Approximate values: calculated results with some random noise added.

Approximate r²SCAN | Cr solute in Cu at 800 K | strongest segregation energy | -0.3 eV
The approximate r2SCAN+rVV10 with HSE06 band edges prediction for the conduction band offset (PbI₂ relative to BiClTe) of PbI2 on BiClTe is about -0.56 eV.
We report the approximate dielectric-dependent hybrid+SOC valence band offset (β-In₀.₅Ga₁.₅O₃ relative to β-Al₀.₂₅In₀.₅Ga₁.₂₅O₃) for a β-Ga₁.₅In₀.₅O₃/β-Al₀.₂₅In₀.₅Ga₁.₂₅O₃ heterostructure (substrate: β-Al₀.₂₅In₀.₅Ga₁.₂₅O₃(010)) (remark: this method failed a lab check: barrier for holes) as about -0.13 eV.
The migration barrier for 3D diffusion for vanadium diffusing interstitially in CdTe (+2 charge state, unpaired electrons: 3) (remark: The search reached its limit of time before it had tried every likely hop, so a lower path is likelier than usual; By the program's test, r2SCAN's top is a crossing of two electronic states, and not a smooth saddle), according to approximate r²SCAN, is about 1.0 eV.
If you need the bulk-to-interface segregation energy ΔE_seg (GaP bulk reference) for Br as an interstitial at the interface of GaP on Si(001) (0.84×10¹⁴ per cm²), approximate r²SCAN gives about -0.23 eV.
If approximate HSE is used for Ca diffusing interstitially in bixbyite Y₂O₃ (+2 charge state), the resulting migration barrier for 3D diffusion is 1.48 eV.
The value we adopt for the approximate r²SCAN energy of the highest-lying transition state in which the impurity atom moves of Sc migration by the vacancy mechanism in CdTe (F-43m, zinc-blende, on Cd's site, paired with a vacancy of Cd, charge -1) is about 1.06 eV.
The approximate r²SCAN data give the metastable trap level E_t − E_v (4+/5+) for F on O's site next to N on O's site in monoclinic ZrO2 (P21/c) (remark: F_O–N_O(+5) may not be converged) as about 0.86 eV.
Entry for As incorporated on Ge or Si sites at the boundary between the Si₀.₅Ge₀.₅ layer and the underlying Si(111) (2D concentration of 1.95×10¹⁴ atoms per cm²) (remark: the alloy is an ordered stand-in): approximate HSE interfacial segregation energy (Si bulk reference) = about 0.10 eV.
Turning to Sb migration by the interstitial mechanism in Si2N2O (Cmc21, orthorhombic, charge -1), the approximate r²SCAN migration barrier along [0 0 1] amounts to 1.1 eV.
Approximate HSE | Sn_Ge–P_Ge in Ge | binding energy of the complex (neutral pair from neutral constituents, isolated defects minus complex) | about 0.1 eV
Within the approximate r²SCAN approximation, the migration barrier for 3D diffusion for Zr diffusing interstitially in AlAs (+1 charge state, unpaired electrons: 3) (remark: If the spin changes on the way, to 1 unpaired electrons, the barrier in r2SCAN could be as low as 1.82 eV) takes the value 1.8 eV.
